ML estimates for materials that may not exist (not calculations):

With ML-DFT-r2SCAN, we obtain for MnZr on top of a-Al2O3, with 7 O/nm² at the interface (remark: a learned potential made the glass; this method failed a lab check) an effective work function of 3.75 eV. Calculations on CoAu on amorphous ZrO2 with ML-DFT-r2SCAN (remark: a learned potential made the glass; this method failed a lab check) yield an effective work function of 4.68 eV. With ML-DFT-r2SCAN, we obtain for Sc3Be on top of a-ZrO2, with 4.5 O/nm² at the interface (remark: a learned potential made the glass; this method failed a lab check) an effective work function of 3.52 eV. Calculations on CrTi on top of a-ZrO2 with ML-DFT-r2SCAN (remark: a learned potential made the glass; this method failed a lab check) yield an effective work function of 3.77 eV. Calculations on AlIr on top of a-Al2O3 with ML-DFT-r2SCAN (remark: a learned potential made the glass; this method failed a lab check) yield an effective work function of 4.17 eV. Calculations on Hf3Tl on top of a-Al2O3 with ML-DFT-r2SCAN (remark: a learned potential made the glass; this method failed a lab check) yield an effective work function of 3.76 eV. Calculations on crystalline Lu3IrC4 on top of a-ZrO2, with 7 O/nm² at the interface with ML-DFT-r2SCAN (remark: a learned potential made the glass; this method failed a lab check) yield an effective work function of 3.65 eV. Calculations on Ni3Mg on top of a-SiO2 with ML-DFT-r2SCAN (remark: a learned potential made the glass; this method failed a lab check) yield an effective work function of 3.65 eV.